Predictions of a model fitted to DFT for known or invented materials (not first-principles results).

Te2Mo3As2O16 [R-3], (11-20) surface plane / ML-r²SCAN+rVV10 / ionization potential 7.9 eV
Ra2P2S6 [P31m], (10-12) surface / ML-r²SCAN+rVV10 / ionization potential 5.5 eV
a-SiO2/a-HfO2 interface with Lu–Sr oxide interlayer (cation ratio 75:25) / ML-r2SCAN (remark: a learned potential made the glass; this method failed a lab check; the HfO2 is largely crystalline) / threshold voltage shift -0.50 V
Zr2N [P-31m] / ML-r²SCAN+rVV10, from the Fermi surface / mean intraband plasma frequency 3.3 eV